Predictions of a model fitted to DFT for materials that may not exist (not simulated directly)

TiPt8 on BeTe(001) | ML-r²SCAN with HSE06 band edges (remark: this method failed a lab check) | Schottky barrier height for electrons: 2.07 eV
ZrIr2/Ge(001) contact | ML-r²SCAN with HSE06 band edges (remark: this method failed a lab check) | Schottky barrier height for electrons: 0.43 eV
Nb3Ir/AlGaN2(0001) contact | ML-r²SCAN with HSE06 band edges (remark: this method failed a lab check) | Schottky barrier height for electrons: 1.17 eV
V3Rh on GaN(000-1) | ML-r²SCAN with HSE06 band edges (remark: this method failed a lab check) | Schottky barrier height for electrons: 1.08 eV
Pt2Ge/AlGaN2(0001) contact | ML-r²SCAN with HSE06 band edges (remark: this method failed a lab check) | Schottky barrier height for electrons: 2.15 eV
PtSi/ZnO(000-1) contact | ML-r²SCAN with HSE06 band edges (remark: this method failed a lab check) | Schottky barrier height for electrons: 0.26 eV
Hf5Ga3/α-Ga2O3(0001) contact | ML-r²SCAN with HSE06 band edges (remark: this method failed a lab check) | Schottky barrier height for electrons: -0.03 eV
YAu/GaAs(110) contact | ML-r²SCAN with HSE06 band edges (remark: this method failed a lab check) | Schottky barrier height for electrons: 0.45 eV
LaSn3 on Ge(111) | ML-r²SCAN with HSE06 band edges (remark: this method failed a lab check) | Schottky barrier height for electrons: 0.45 eV
TaGe2/Ge(110) contact | ML-r²SCAN with HSE06 band edges (remark: this method failed a lab check) | Schottky barrier height for electrons: 0.60 eV
ZrNi3/CdZnTe2(110) contact | ML-r²SCAN with HSE06 band edges (remark: this method failed a lab check) | Schottky barrier height for electrons: 0.39 eV
MgGa2 on 3C-SiC(001) | ML-r²SCAN with HSE06 band edges (remark: this method failed a lab check) | Schottky barrier height for electrons: 0.38 eV
Y2C/O-terminated diamond(001) contact | ML-r²SCAN with HSE06 band edges (remark: this method failed a lab check) | Schottky barrier height for electrons: 3.92 eV
HfGe/3C-SiC(001) contact | ML-r²SCAN with HSE06 band edges (remark: this method failed a lab check) | Schottky barrier height for electrons: 0.35 eV
NiGe/O-terminated diamond(111) contact | ML-r²SCAN with HSE06 band edges (remark: this method failed a lab check) | Schottky barrier height for electrons: 4.05 eV
Mn5Ge3/ZnO(10-10) contact | ML-r²SCAN with HSE06 band edges (remark: this method failed a lab check) | Schottky barrier height for electrons: 0.03 eV